Estimates for ideal, clean interfaces

Formula  Method  Remark  Work of separation [J/m²]
Pm-3n Mo3Ga (111) deposited on R-3m RbLuO2 (0001)  surrogate r2SCAN+rVV10  this method failed a lab check: work of separation  0.52
I4/mcm Ta5Ge3 (110) deposited on R-3c TeO3 (01-12)  surrogate r2SCAN+rVV10  this method failed a lab check: work of separation  5.06
P63/mmc NiSb (10-11) deposited on F-43m CdS (100)  surrogate r2SCAN+rVV10  this method failed a lab check: work of separation  1.43
Fm-3m Ir (110) deposited on Ibam SiS2 (010)  surrogate r2SCAN+rVV10  this method failed a lab check: work of separation  1.33
P-4m2 Si3Ge(110) [diamond structure (100)] on Fd-3m MgIn2S4(100)  surrogate r2SCAN+rVV10  -  1.58
Pm-3m LuMg (111) deposited on P63/mmc Ti2GaN (0001)  surrogate r2SCAN+rVV10  -  2.91
P63/mmc La(0001) on I41/amd LuPO4(110)  surrogate r2SCAN+rVV10  this method failed a lab check: work of separation  1.07
Fm-3m Rh (100) deposited on Pnma SrIn2O4 (001)  surrogate r2SCAN+rVV10  this method failed a lab check: work of separation  1.99